Estimated by a model fitted to DFT

When $\mathrm{Ba_{Zr}}$–$\mathrm{Sn_{Zr}}$ in monoclinic ZrO$_2$ is calculated with ML-HSE06, the pairing energy (n-type limit, E$_F$ = E$_c$, isolated defects minus complex) is -0.43 eV.
When Sc on Si's site next to interstitial H in alpha-quartz SiO2 (P3221) is calculated with ML-HSE06, the pairing energy (E$_F$ = E$_v$ + E$_g$/2, isolated defects minus complex) is 1.9 eV.
When $\mathrm{Ni_{W}}$–$\mathrm{Te_{Se}}$ in 2H-WSe$_2$ (P6$_3$/mmc) is calculated with estimated HSE06 (remark: shallow levels aren't counted), the (−/2−) defect level above the top of the valence band is 1.18 eV.
When $\mathrm{Cd_{In}}$–$\mathrm{Mo_{In}}$ in cubic In$_2$O$_3$ is calculated with estimated HSE06 (remark: shallow levels aren't counted), the (2+/+) defect level above the top of the valence band is 1.99 eV.
We ran estimated HSE06 on Nb on Sn's site next to interstitial Cr in rutile SnO2 (P42/mnm) and found that its pairing energy (($\mathrm{Nb_{Sn}}$-$\mathrm{Cr_{i}}$)$^{3+}$ from $\mathrm{Nb_{Sn}}^{+}$ + $\mathrm{Cr_{i}}^{2+}$, isolated defects minus complex) is -0.48 eV.
When $\mathrm{Na_{Si}}$–$\mathrm{Cu_{i}}$ in beta-SiC is calculated with ML-predicted HSE06, the pairing energy (neutral defects, isolated defects minus complex) is 3.02 eV.
When Ca on Ga's site next to interstitial Mn in wurtzite GaN (P63mc) is calculated with ML-predicted HSE06, the pairing energy (($\mathrm{Ca_{Ga}}$-$\mathrm{Mn_{i}}$)$^{0}$ from $\mathrm{Ca_{Ga}}^{-}$ + $\mathrm{Mn_{i}}^{+}$, isolated defects minus complex) is 0.93 eV.
We ran ML-HSE06 on $\mathrm{C_{N}}$–$\mathrm{K_{i}}$ in wurtzite AlN and found that its pairing energy (neutral defects, isolated defects minus complex) is 4.83 eV.
We ran estimated HSE06 on $\mathrm{Be_{i}}$–$\mathrm{Li_{i}}$ in monoclinic HfO$_2$ and found that its pairing energy (($\mathrm{Be_{i}}$-$\mathrm{Li_{i}}$)$^{+}$ from $\mathrm{Be_{i}}^{0}$ + $\mathrm{Li_{i}}^{+}$, isolated defects minus complex) is 0.25 eV.
When $\mathrm{Nb_{Al}}$–$\mathrm{Zr_{Al}}$ in α-Al$_2$O$_3$ is calculated with estimated HSE06 (remark: shallow levels aren't counted), the (2+/+) defect level above the top of the valence band is 4.12 eV.
We ran estimated HSE06 on $\mathrm{F_{S}}$–$\mathrm{Cl_{i}}$ in zinc-blende ZnS and found that its pairing energy (p-type limit, E$_F$ = E$_v$, isolated defects minus complex) is 0.23 eV.
We ran surrogate HSE06 on $\mathrm{Cu_{Be}}$–$\mathrm{Li_{Be}}$ in wurtzite BeO and found that its pairing energy (($\mathrm{Cu_{Be}}$-$\mathrm{Li_{Be}}$)$^{+}$ from $\mathrm{Cu_{Be}}^{+}$ + $\mathrm{Li_{Be}}^{0}$, isolated defects minus complex) is 0.44 eV.
We ran ML-HSE06 on Ga on Mg's site next to interstitial N in MgO (Fm-3m) (remark: shallow levels aren't counted) and found that its (0/−) defect level below the bottom of the conduction band is 0.64 eV.
When Al on In's site next to Sr on In's site in zinc-blende InP (F-43m) is calculated with estimated HSE06, the pairing energy (($\mathrm{Al_{In}}$-$\mathrm{Sr_{In}}$)$^{+}$ from $\mathrm{Al_{In}}^{0}$ + $\mathrm{Sr_{In}}^{+}$, isolated defects minus complex) is 0.19 eV.
When C migration by the interstitial mechanism in GeO2 (P3121) (α-quartz, charge +4) is calculated with ML-predicted r2SCAN, the migration barrier is 1.38 eV.
We ran ML-predicted HSE06 on $\mathrm{Fe_{Ga}}$–$\mathrm{Be_{i}}$ in β-Ga$_2$O$_3$ (remark: shallow levels aren't counted) and found that its (2+/+) defect level above the top of the valence band is 2.47 eV.
When interstitial F next to interstitial H in C (Fd-3m) is calculated with estimated HSE06, the pairing energy (E$_F$ = E$_v$ + E$_g$/2, isolated defects minus complex) is 1.52 eV.
When $\mathrm{As_{Zn}}$–$\mathrm{Ta_{Zn}}$ in wurtzite ZnO (P6$_3$mc) is calculated with surrogate HSE06, the pairing energy (($\mathrm{As_{Zn}}$-$\mathrm{Ta_{Zn}}$)$^{2+}$ from $\mathrm{As_{Zn}}^{+}$ + $\mathrm{Ta_{Zn}}^{+}$, isolated defects minus complex) is -0.06 eV.
When $\mathrm{As_{S}}$–$\mathrm{Be_{Mo}}$ in 2H-MoS$_2$ is calculated with ML-estimated HSE06, the pairing energy (n-type limit, E$_F$ = E$_c$, isolated defects minus complex) is -0.64 eV.
When $\mathrm{B_{N}}$–$\mathrm{La_{B}}$ in hexagonal BN is calculated with surrogate HSE06, the pairing energy (n-type limit, E$_F$ = E$_c$, isolated defects minus complex) is 0.98 eV.
When Ag on Si's site next to Ge on Si's site in diamond cubic Si (Fd-3m) is calculated with ML-predicted HSE06, the pairing energy (neutral defects, isolated defects minus complex) is 0.11 eV.
When C on Zn's site next to Te on Se's site in zinc-blende ZnSe (F-43m) is calculated with ML-HSE06, the pairing energy (n-type limit, E$_F$ = E$_c$, isolated defects minus complex) is 0.83 eV.
We ran estimated HSE06 on $\mathrm{Sr_{Zr}}$–$\mathrm{Na_{i}}$ in HfZrO$_4$ (Pc) (ordered alloy phase) (remark: shallow levels aren't counted) and found that its (2+/+) defect level above the top of the valence band is 0.5 eV.
When $\mathrm{Y_{Si}}$–$\mathrm{Zn_{Si}}$ in beta-Si$_3$N$_4$ (P6$_3$/m) is calculated with estimated HSE06, the pairing energy (($\mathrm{Y_{Si}}$-$\mathrm{Zn_{Si}}$)$^{-}$ from $\mathrm{Y_{Si}}^{0}$ + $\mathrm{Zn_{Si}}^{-}$, isolated defects minus complex) is 0.64 eV.
We ran ML-HSE06 on $\mathrm{Y_{Ga}}$–$\mathrm{Li_{i}}$ in zinc-blende GaAs and found that its pairing energy (E$_F$ = E$_v$ + E$_g$/2, isolated defects minus complex) is 0.1 eV.
When $\mathrm{La_{i}}$ migration in garnet Y$_3$Al$_5$O$_{12}$ (charge state +3) is calculated with ML-estimated HSE06, the migration barrier is 1.68 eV.
When Al on In's site next to Cd on Zn's site in InGaZnO4 (P2/m) (an ordered alloy) is calculated with estimated HSE06, the pairing energy (neutral defects, isolated defects minus complex) is 0.1 eV.
When $\mathrm{Ti_{i}}$ migration in rhombohedral YOF (charge state +4) is calculated with ML-estimated r2SCAN, the migration barrier is 1.94 eV.
We ran estimated HSE06 on Ti on W's site next to Ti on W's site in 2H-WS2 (P63/mmc) (remark: shallow levels aren't counted) and found that its (−/2−) defect level above the top of the valence band is 0.56 eV.
When Ca on Sc's site next to Ge on Sc's site in cubic Sc2O3 (Ia-3) is calculated with ML-predicted HSE06, the pairing energy (n-type limit, E$_F$ = E$_c$, isolated defects minus complex) is -0.53 eV.
When the sulfur–vacancy pair moving on the tellurium sublattice in zinc-blende CdTe (charge state 0) is calculated with surrogate HSE06, the migration barrier is 1.66 eV.
When $\mathrm{Sb_{Si}}$–$\mathrm{Se_{Si}}$ in zinc-blende SiGe (ordered alloy phase) is calculated with ML-HSE06 (remark: shallow levels aren't counted), the (+/0) defect level above the top of the valence band is 1.07 eV.